Ni3Mo2N4 (space group P-31m) by ML-r2SCAN -> lowest plasmon 15 eV
hexagonal YPdNb intermetallic (space group P-62m) by ML-r2SCAN -> lowest plasmon 12 eV
BaRa6Sr2Ru3O18 (space group P3m1) by ML-r2SCAN -> lowest plasmon 1 eV
trigonal sodium tungsten oxide Na2W3O9 (space group P-3m1) by ML-r2SCAN -> lowest plasmon 2 eV
orthorhombic Hf2WPt intermetallic (space group Pmc21) by ML-r2SCAN -> lowest plasmon 16 eV
hexagonal Y3Ni2RhIn3 intermetallic (space group P-62m) by ML-r2SCAN -> lowest plasmon 13 eV
orthorhombic MgPd4Al intermetallic (space group Cmmm) by ML-r2SCAN -> lowest plasmon 15 eV
tetragonal Sc2Pd3CuRh4 intermetallic (space group P-4m2) by ML-r2SCAN -> lowest plasmon 9 eV
tetragonal HfNi2Fe intermetallic (space group I4/mmm) by ML-r2SCAN -> lowest plasmon 15 eV
tetragonal gold rhodium antimonide AuRhSb2 (space group P4/nmm) by ML-r2SCAN -> lowest plasmon 15 eV
orthorhombic yttrium ruthenium boride Y2RuB6 (space group Pbam) by ML-r2SCAN -> lowest plasmon 20 eV
orthorhombic aluminum vanadium bismuth boride AlV3Bi7B2 (space group Immm) by ML-r2SCAN+rVV10 -> lowest plasmon 16 eV